- intermetallic Pt2GaMg2 [No. 194], (10-10) surface plane: ML-r2SCAN meta-GGA γ_surf 1.2 J/m²
- film of rhombohedral SrCN2(01-12) on wurtzite-stannite Cu2ZnSiS4(010): ML-r²SCAN+rVV10 (remark: this method failed a lab check) work of separation (WoS) 0.6 J/m²
- Sc4Al2O9 (scandium aluminum oxide) [No. 165], (01-12) surface plane: ML-RPBE DFT-RPBE adsorption energy E_ads of O 2.2 eV
- intermetallic DyPd2Pb [No. 51], (001) surface plane: ML-RPBE *CH3 adsorption energy ΔE from RPBE 1.0 eV
- amorphous Zr60Hf18Ta18Sr4 oxide: ML-r²SCAN with HSE06's shift (remark: a learned potential made the glass; this method failed a lab check) predicted Tauc-plot optical bandgap 5.0 eV
- NOF [No. 4]: ML-HSE06 hybrid DFT predicted VBM–CBM gap 4.7 eV
- Nd4CGa6Al6 [No. 229]: ML-r2SCAN meta-GGA bulk modulus K 81 GPa
- spiroffite (Mn2Te3O8), (110) surface plane, from the bulk band edges: ML-r²SCAN+U VBM depth below vacuum 5.3 eV
- intermetallic NiAgZn2 [No. 166]: ML-r2SCAN meta-GGA ΔHf -0.1 eV atom⁻¹
- Ba6Te2Se3S [C2/m], (20-1) surface, from the bulk band edges: ML-r²SCAN+rVV10 VBM depth below vacuum 4.6 eV
- a-Zr0.5Zn0.39Sn0.11O1.61: ML-r²SCAN+rVV10 (remark: a learned potential made the glass) mass density 5.7 g cm⁻³
- Li2SrZn2S4 (lithium strontium zinc sulfide) [No. 12]: ML-r2SCAN meta-GGA effective mass (holes) 0.9 m_e
- a-Cu0.73H0.27 (mass density 1.476 g cm⁻³): ML-r²SCAN+rVV10 (remark: a learned potential made the glass) Young's modulus (Y) 57 GPa
- Cs2Ca2NpS6 (cesium calcium neptunium sulfide) [No. 12], (311) surface plane: ML-r²SCAN+rVV10 γ_surf 0.4 J/m²
- NiHfO3 (nickel hafnium oxide) [No. 148], Ni and Hf on each other's sites, charge: 0: ML-r²SCAN+U formation energy of a pair of neighbouring anti-site defects 1.6 eV
- Ca3Ta2O8 (calcium tantalum oxide) [No. 88], (110) surface plane: ML-r2SCAN meta-GGA VBM depth below vacuum 5.4 eV